amorphous Sb₄₆Se₄₅As₉ | ML-r2SCAN with HSE06's shift (remark: a learned potential made the glass; this method failed a lab check) | estimated Tauc gap energy E_T: 0.8 eV
(110)-oriented HgS₂ surface (space group #33) | ML-DFT (r2SCAN) | ionisation energy: 5.6 eV
Si₈H₈O₄F₂ (space group #2) | ML-r2SCAN+rVV10 | hole effective mass m_p*: 1.7 m_e
Sn4GeS10 (space group R-3m) | ML-r2SCAN+rVV10 | average electron effective mass: 0.5 m_e
La3Zn2In3Ru2 (space group Cccm) | ML-DFT (r2SCAN) | plasma frequency ω_p: 2.6 eV
InAsS4 (space group I-4), neutral As vacancy, As-rich | ML-r2SCAN+rVV10 | energy of formation: 2.3 eV
MoSe₂ monolayer/Ag (110) | ML-r2SCAN+rVV10 | work per unit area to rigidly separate the interface: 0.8 J/m2
junction between Zn₀.₀₆₂₅Cd₀.₉₃₇₅Te and Cd₀.₈₇₅Mg₀.₁₂₅Te, pseudomorphic on CdTe(001) | ML-HSE06 with spin–orbit coupling (remark: this method failed a lab check) | barrier height for electrons going from the first layer to the second layer: 0.1 eV
ZrSnSi₂Se₆ (space group #149) | ML-r2SCAN+rVV10 | shear modulus: 15 GPa
cubic PbSe (110)/hexagonal BN (0001) stack | ML-r2SCAN+rVV10 with HSE06 band edges | barrier height for holes going from the film to the substrate: 2.2 eV
amorphous Al₂O₃-TiO₂-Nb₂O₅ (molar ratio 30.3:59.2:10.6) | ML-DFT (r2SCAN) (remark: a learned potential made the glass) | static dielectric constant ε_0: 18
Cr₄C (space group #186) | ML-DFT (r2SCAN) | heat of formation: 0.2 eV atom⁻¹
amorphous Zr₀.₅₆Hf₀.₃₇La₀.₀₇O₁.₀₄N₀.₆₁ | ML-r2SCAN+rVV10 (remark: a learned potential made the glass) | energy of formation: -2.9 eV atom⁻¹
CsBaP (space group Pnma), P vacancy, in the growth that favours it most | ML-r2SCAN with HSE06 band edges (remark: further charges may be stable) | formation energy (E_F = E_g/2): 0.3 eV
amorphous Si₃₉S₃₃Se₂₈ | ML-r2SCAN+rVV10 (remark: a learned potential made the glass) | Young's modulus E: 17 GPa
K2ThBr4Cl2 (space group C2/m) | ML-hybrid DFT (HSE06) | estimated E_gap: 5.3 eV